Estimated by a model fitted to DFT

crystal	symmetry	case	theory	remark	result
CaF2	-	+1 state of Br interstitial, fluorite-type	ML-predicted r2SCAN	-	hopping barrier for long-range diffusion 1.1 eV
hexagonal La2O3	-	gallium in place of one lanthanum atom paired with scandium replacing a lanthanum atom	surrogate HSE06	-	energy released by the reaction Ga_La(0) + Sc_La(0) → Ga_La–Sc_La(0) 0.23 eV
α-quartz SiO2	-	complex formed by substitutional fluorine on the oxygen site and an interstitial vanadium atom	ML-estimated HSE	shallow levels aren't counted	charge-state transition level (3+/2+) under the CBM 5.42 eV
α-Al2O3	R-3c	Cd on Al's site next to Y on Al's site	surrogate HSE06	-	defect-pair binding energy for Cd_Al(+1) + Y_Al(+1) → Cd_Al–Y_Al(+2) 0.06 eV
monoclinic ZrO2	-	interstitial Mo atoms with charge +6	estimated HSE06	-	kinetic barrier to long-range diffusion 2.27 eV
β-Si3N4	-	Ag replacing a Si atom next to a Be interstitial	ML-HSE06	shallow levels aren't counted	location of ε(-1/-2) above the valence band edge 4.81 eV
diamond	-	P on C's site next to Se on C's site	estimated HSE06	-	energy released by the reaction P_C(+1) + Se_C(+2) → P_C–Se_C(+3) -3.41 eV
wurtzite AlN	P63mc	nearest-neighbour configuration of a single Mn atom replacing Al and C on the N sublattice	ML-HSE06	-	charge-neutral pair binding energy 1.32 eV
baddeleyite-type HfO2	-	W_Hf-C_i pair	ML-predicted HSE06	shallow levels aren't counted	location of ε(+5/+4) above the valence band edge 2.16 eV
4H-SiC	-	0 state of the W_Si–V_Si complex	ML-estimated r2SCAN	-	migration energy 5.04 eV
In2O3	Ia-3	Re migration by the interstitial mechanism, bixbyite, charge +1	ML-r2SCAN	-	rate-limiting migration barrier 2.05 eV
rutile GeO2	-	Cu interstitial beside an O vacancy	ML-HSE06	-	binding energy in the neutral charge state 1.75 eV
ZnS	F-43m	vacancy-mediated lanthanum diffusion, zinc-blende, on Zn's site, paired with a vacancy of Zn, charge -1	ML-predicted HSE06	-	migration barrier 1.82 eV
cubic boron arsenide	No. 216	defect pair of a Fe-for-B substitution and an interstitial vanadium atom	ML-predicted hybrid DFT (HSE06)	shallow levels aren't counted	transition level ε(0/+2) measured from the VBM 0.15 eV
HfZrO4	Pc	O atom at an interstitial site beside a Zr vacancy, an ordered alloy	ML-predicted HSE06	-	defect-pair binding energy for v_Zr(-4) + O_i(-2) → v_Zr–O_i(-6) -0.12 eV
diamond cubic Si	Fd-3m	nearest-neighbour configuration of Ni at an interstitial site and an interstitial N atom	ML-HSE06	-	defect-pair binding energy for N_i(-1) + Ni_i(0) → N_i–Ni_i(-1) 0.86 eV